Estimates for ideal, clean interfaces

* cubic SrMnO3 (100) on a rosiaite-type PbSb2O6 (10-12) substrate: ML-r2SCAN+rVV10 ideal work of separation (W_sep) 1.7 J m⁻²
* tetragonal Ta2Se (001) on a triclinic HfZrO4 (110) [baddeleyite (110)] substrate: ML-r2SCAN+rVV10 (remark: this method failed a lab check: work of separation) ideal work of separation (W_sep) 0.5 J m⁻²
* Fddd TiGe2(111) on I41/amd CaCrO4(101): ML-r2SCAN+rVV10 (remark: this method failed a lab check: work of separation) ideal work of separation (W_sep) 0.5 J m⁻²
* Ca (111) in contact with Ta-terminated tungsten carbide-structured TaN (10−12): ML-r2SCAN+rVV10 (remark: this method has passed no lab check, and failed one on pairs that react) separation work 2.1 J m⁻²